Estimates, from a fitted model

Columns: ML-estimated Young's modulus [GPa]; ML-estimated bulk modulus [GPa]; ML-estimated enthalpy of formation ΔH_f [eV/atom]; ML-estimated volume per atom [Å³]; ML-estimated highest Γ-point phonon frequency [cm⁻¹]
Dy2Yb2Lu2Si6O21 is 191, 153, -3.53, 12.65, 1100
TbSn0.85Ge1.15 is 106, 72, -0.71, 23.0, 220
HfBe12 is 306, 131, -0.18, 9.00, 870
NdNb3O9 is 180, 143, -3.12, 12.77, 910
HfScTaTiNb4 is 99, 120, -0.05, 19.21, 260
Nb0.7Mn2.3 is 212, 145, -0.12, 13.48, 290
LaGa0.4Si1.6 is 118, 78, -0.72, 22.4, 400
TaC0.196N0.784 is 505, 349, -1.11, 10.71, 680